A fitted model's guesses for real and hypothetical materials (not first-principles results)

When the barium calcium scandium antimonide Ba₉Ca₃ScSb₉ [P3m1] is calculated with ML-r²SCAN + spin-orbit coupling, the spin-splitting coefficient α_CB is 0.086 eV Å.
When methylammonium hexafluorosilicate [C2/c] is calculated with ML-r²SCAN + spin-orbit coupling, the spin-splitting coefficient α_CB is 0.000 eV Å.
When Al3TeAsS2 [P1] is calculated with ML-r²SCAN + spin-orbit coupling, the spin-splitting coefficient α_CB is 0.112 eV Å.
When the rubidium silver beryllium bromide RbAgBeBr₄ [P2₁/m] is calculated with ML-r²SCAN + spin-orbit coupling, the spin-splitting coefficient α_CB is 0.000 eV Å.
We ran ML-r²SCAN + spin-orbit coupling on Rb₇InBr₄F₄ [R3m] and found that its spin-splitting coefficient α_CB is 0.100 eV Å.
When Mg₄Ca₃Sb₂O₁₂ [C2/c] is calculated with ML-r²SCAN + spin-orbit coupling, the spin-splitting coefficient α_CB is 0.000 eV Å.
When the rubidium lutetium indium chloride RbLuIn₂Cl₆ [R3] is calculated with ML-r²SCAN + spin-orbit coupling, the spin-splitting coefficient α_CB is 0.314 eV Å.
When K₅Se₂I [I4/mcm] is calculated with ML-r²SCAN + spin-orbit coupling, the spin-splitting coefficient α_CB is 0.000 eV Å.
When YBi23Ge2O40 [P1] is calculated with ML-r²SCAN + spin-orbit coupling, the spin-splitting coefficient α_CB is 0.398 eV Å.
When Cs₄BrI₃ [Cmmm] is calculated with ML-r²SCAN + spin-orbit coupling, the spin-splitting coefficient α_CB is 0.000 eV Å.
When Sr₅Te₄S [Immm] is calculated with ML-r²SCAN + spin-orbit coupling, the spin-splitting coefficient α_CB is 0.000 eV Å.
We ran ML-r²SCAN + spin-orbit coupling on the cesium gold calcium telluride CsAuCaTe₃ [Cmcm] and found that its spin-splitting coefficient α_CB is 0.000 eV Å.
When (NH₄)₂PO₃F [Pna2₁] is calculated with ML-r²SCAN + spin-orbit coupling, the spin-splitting coefficient α_CB is 0.018 eV Å.
We ran ML-r²SCAN + spin-orbit coupling on B₉H₁₀I₄O₃ [P-1] and found that its spin-splitting coefficient α_CB is 0.000 eV Å.
When the beryllium cerium nitride BeCeN₂ [P6₃/mmc] is calculated with ML-r²SCAN + spin-orbit coupling, the spin-splitting coefficient α_CB is 0.000 eV Å.
We ran ML-r²SCAN + spin-orbit coupling on thorium molybdate [P-31c] and found that its spin-splitting coefficient α_CB is 0.000 eV Å.
When C₈H₁₀Ca₂N₄O₁₀Se [P-1] is calculated with ML-r²SCAN + spin-orbit coupling, the spin-splitting coefficient α_CB is 0.000 eV Å.
When Sr₃Sb₃N₂₉ [Aem2] is calculated with ML-r²SCAN + spin-orbit coupling, the spin-splitting coefficient α_CB is 0.071 eV Å.
We ran ML-r²SCAN + spin-orbit coupling on Sr₂SiSnO₆ [P2₁/c] and found that its spin-splitting coefficient α_CB is 0.000 eV Å.
When MgCuO₂Cl [Cmcm] is calculated with ML-r²SCAN + spin-orbit coupling, the spin-splitting coefficient α_CB is 0.000 eV Å.
We ran ML-r²SCAN + spin-orbit coupling on LiSr2IO6 [Fm-3m] and found that its spin-splitting coefficient α_CB is 0.000 eV Å.
When Cs₄PoPdBr₁₂ [C2/c] is calculated with ML-r²SCAN + spin-orbit coupling, the spin-splitting coefficient α_CB is 0.000 eV Å.
When C21H16ClLuO [Cm] is calculated with ML-r²SCAN + spin-orbit coupling, the spin-splitting coefficient α_CB is 0.069 eV Å.
We ran ML-r²SCAN + spin-orbit coupling on B₂₈O₃₄N₄ [P-1] and found that its spin-splitting coefficient α_CB is 0.000 eV Å.